{"formula": "cubic Pt4CaLa", "sg": "F-43m, cubic", "xc": "ML-r2SCAN", "Im ε_inter at ħω = 5 eV": 7.3}